Estimated by a model fitted to DFT

At the surrogate r2SCAN+rVV10 level, the P-3m1 MgI$_{2}$(0001)/R-3m Ba$_{3}$P$_{2}$O$_{8}$(0001) interface shows a work of separation per unit area of 0.2 J m-2.
According to surrogate r2SCAN+rVV10, the P6$_{3}$/mcm Nb$_{5}$N$_{6}$(10-12)/Pnma Cr$_{3}$C(010) interface has a work of separation per unit area of 4.3 J m-2.